Surrogate-model predictions

[ML-r²SCAN+rVV10] CuMnAs(100)/hexagonal boron nitride (0001) stack (remark: this method failed a lab check: work of separation): work of separation = 0.35 J/m²
[ML-r²SCAN+rVV10] Cr3C(010)/SrMg(111) stack: work of separation = 2.6 J/m²
[ML-r²SCAN+rVV10] hafnium monosilicide (210)/potassium bromide (100) stack (remark: this method failed a lab check: work of separation): work of separation = 0.4 J/m²
[ML-r²SCAN+rVV10] ruthenium aluminide (111)/magnesium iodide (0001) stack (remark: this method failed a lab check: work of separation): work of separation = 0.76 J/m²
[ML-r²SCAN+rVV10] Fm-3m CaS(100) on Pm-3m UO3(100): work of separation = 0.61 J/m²
[ML-r²SCAN+rVV10] Nb5Te4(110)/yttrium dodecaboride (110) stack: work of separation = 1.72 J/m²
[ML-r²SCAN+rVV10] NdMg2(110)/cubic cesium lead bromide (110) stack (remark: this method failed a lab check: work of separation): work of separation = 1.38 J/m²
[ML-r²SCAN+rVV10] lanthanum oxyfluoride (001)/cubic zinc sulfide (110) stack: work of separation = 0.9 J/m²